Predictions of a model fitted to DFT for real and hypothetical materials

With ML-r²SCAN, we obtain for Zr-doped Ir at 400 K a free energy of grain boundary segregation of -0.81 eV.
Calculations on BaSe3(100) on top of Al4C3(0001) with ML-r2SCAN+rVV10 with HSE06 band edges yield a ΔE_v (BaSe3 relative to Al4C3) of -0.98 eV.